# Approximate values from a learned model for real and hypothetical materials (not calculations)

Sc<sub>4</sub>FeAl<sub>3</sub> (#229); ML-r²SCAN; reflectance (λ = 550 nm) 53.8 %
ScPd9Sr2 (P4/mmm); ML-r²SCAN; reflectance (λ = 550 nm) 50.3 %
Y4SbP3 (Pmmm); ML-r2SCAN+rVV10; reflectance (λ = 550 nm) 34.8 %
CaGe (Pnma); ML-r²SCAN; reflectance (λ = 550 nm) 43.9 %
V<sub>7</sub>Ru<sub>6</sub>B<sub>8</sub> (#175); ML-r²SCAN; reflectance (λ = 550 nm) 59.9 %
LaFe<sub>5</sub>Cu<sub>4</sub> (#123); ML-r²SCAN; reflectance (λ = 550 nm) 58.4 %
Ca<sub>2</sub>Rh<sub>3</sub>CuSc<sub>4</sub> (#115); ML-r²SCAN; reflectance (λ = 550 nm) 45.9 %
Ag5IrTe6 (C2/m); ML-r2SCAN+rVV10; reflectance (λ = 550 nm) 46.6 %
Ta<sub>3</sub>Al<sub>6</sub>Fe<sub>3</sub>Ru<sub>7</sub> (#12); ML-r²SCAN; reflectance (λ = 550 nm) 52.7 %
Lu<sub>30</sub>Hf<sub>2</sub>Bi<sub>3</sub>Sb<sub>15</sub>S<sub>10</sub> (#157); ML-r2SCAN+rVV10; reflectance (λ = 550 nm) 36.5 %
Sc14MgHf (P4/mmm); ML-r²SCAN; reflectance (λ = 550 nm) 50.4 %
YPd<sub>5</sub>Si<sub>7</sub> (#44); ML-r²SCAN; reflectance (λ = 550 nm) 50.1 %
Sc3Mn2NbNi14 (R3m); ML-r²SCAN; reflectance (λ = 550 nm) 61.6 %
La<sub>2</sub>Pt<sub>3</sub>Zn<sub>4</sub>Mg (#72); ML-r²SCAN; reflectance (λ = 550 nm) 55.3 %
ZrGaSi<sub>3</sub> (#10); ML-r²SCAN; reflectance (λ = 550 nm) 55.0 %
Ba<sub>5</sub>Ga<sub>2</sub>Si<sub>2</sub>Ge<sub>3</sub>As<sub>3</sub>Rh<sub>10</sub> (#129); ML-r²SCAN; reflectance (λ = 550 nm) 45.9 %
Sr2Zn2FeCoPd4 (P-4); ML-r²SCAN; reflectance (λ = 550 nm) 56.1 %
Sc2NiPd3Sn4 (P-4m2); ML-r²SCAN; reflectance (λ = 550 nm) 50.5 %
V5RhPt4 (P4/mmm); ML-r²SCAN; reflectance (λ = 550 nm) 62.7 %
LaCo<sub>6</sub>Ge<sub>6</sub> (#71); ML-r²SCAN; reflectance (λ = 550 nm) 46.0 %
Cr<sub>5</sub>Zn<sub>4</sub>Al<sub>4</sub> (#87); ML-r²SCAN; reflectance (λ = 550 nm) 55.6 %
Gd<sub>2</sub>Fe<sub>3</sub>Ga<sub>4</sub>Sn (#115); ML-r²SCAN; reflectance (λ = 550 nm) 51.9 %
Mn<sub>15</sub>Co<sub>4</sub>CuSe<sub>38</sub> (#187); ML-r2SCAN+rVV10; reflectance (λ = 550 nm) 40.7 %
Rh9Zn4 (I4/m); ML-r²SCAN; reflectance (λ = 550 nm) 71.1 %